Task: estimate the ML-r²SCAN shifted to the HSE06 gap result for NaCa3SbO6 (R-3c).
Answer: absorption coefficient at 589 nm from direct transitions 0 per μm

Q: What does ML-r²SCAN shifted to the HSE06 gap give for K2Te2O7 (P21/c)?
A: The absorption coefficient at 589 nm from direct transitions is 0 per μm.

Task: estimate the ML-r²SCAN+rVV10 shifted to the HSE06 gap result for Cd4AsP3 (P21).
Answer: absorption coefficient at 589 nm from direct transitions 15 per μm

Task: estimate the ML-r²SCAN+rVV10 shifted to the HSE06 gap result for Ca5VP4 (R-3m).
Answer: absorption coefficient at 589 nm from direct transitions 13 per μm

Task: estimate the ML-r²SCAN+U shifted to the HSE06 gap result for Cs2TlReF6 (I4/m).
Answer: absorption coefficient at 589 nm from direct transitions 0 per μm

Q: What does ML-r²SCAN+rVV10 shifted to the HSE06 gap give for W2SeS3 (P-6m2)?
A: The absorption coefficient at 589 nm from direct transitions is 3 per μm.

Q: What does ML-r²SCAN+rVV10 shifted to the HSE06 gap give for Cs2RuCl6 (C2)?
A: The absorption coefficient at 589 nm from direct transitions is 0 per μm.

Task: estimate the ML-r²SCAN+rVV10 shifted to the HSE06 gap result for C26H16N8O2 (P-1).
Answer: absorption coefficient at 589 nm from direct transitions 0 per μm

Q: What does ML-r²SCAN shifted to the HSE06 gap give for K2WO4 (Ama2)?
A: The absorption coefficient at 589 nm from direct transitions is 0 per μm.

Task: estimate the ML-r²SCAN+rVV10 shifted to the HSE06 gap result for Cs2TcI6 (Fm-3m).
Answer: absorption coefficient at 589 nm from direct transitions 2 per μm

Task: estimate the ML-r²SCAN+U shifted to the HSE06 gap result for KMnCrF6 (P-31c).
Answer: absorption coefficient at 589 nm from direct transitions 0 per μm

Task: estimate the ML-r²SCAN shifted to the HSE06 gap result for tetragonal NbO(PO4).
Answer: absorption coefficient at 589 nm from direct transitions 0 per μm

Q: What does ML-r²SCAN shifted to the HSE06 gap give for Na3Tl5Cl8 (R-3m)?
A: The absorption coefficient at 589 nm from direct transitions is 0 per μm.

Q: What does ML-r²SCAN+rVV10 shifted to the HSE06 gap give for B14H14N4S2 (P21/c)?
A: The absorption coefficient at 589 nm from direct transitions is 0 per μm.

Task: estimate the ML-r²SCAN shifted to the HSE06 gap result for Sr(GaH4)2 (P21/c).
Answer: absorption coefficient at 589 nm from direct transitions 0 per μm

Q: What does ML-r²SCAN shifted to the HSE06 gap give for KSm3SiO7 (P63)?
A: The absorption coefficient at 589 nm from direct transitions is 0 per μm.

Task: estimate the ML-r²SCAN shifted to the HSE06 gap + SOC result for B6Mo2WO18 (P2).
Answer: absorption coefficient at 589 nm from direct transitions 0 per μm

Q: What does ML-r²SCAN shifted to the HSE06 gap give for RbSrSm3Tl2F14 (Cm)?
A: The absorption coefficient at 589 nm from direct transitions is 0 per μm.

Task: estimate the ML-r²SCAN+rVV10 shifted to the HSE06 gap result for MnBrS4 (P-1).
Answer: absorption coefficient at 589 nm from direct transitions 13 per μm

Task: estimate the ML-r²SCAN+U shifted to the HSE06 gap result for SrMoF5 (C2/c).
Answer: absorption coefficient at 589 nm from direct transitions 0 per μm

Task: estimate the ML-r²SCAN shifted to the HSE06 gap + SOC result for NaEu2Mg3Bi2H5 (P3m1).
Answer: absorption coefficient at 589 nm from direct transitions 11 per μm

Task: estimate the ML-r²SCAN shifted to the HSE06 gap result for NaLaGeO4 (Pnma).
Answer: absorption coefficient at 589 nm from direct transitions 0 per μm

Task: estimate the ML-r²SCAN+U shifted to the HSE06 gap result for BaCoSiO4 (P63).
Answer: absorption coefficient at 589 nm from direct transitions 0 per μm

Task: estimate the ML-r²SCAN+rVV10 shifted to the HSE06 gap result for InIrF6 (C2/m).
Answer: absorption coefficient at 589 nm from direct transitions 0 per μm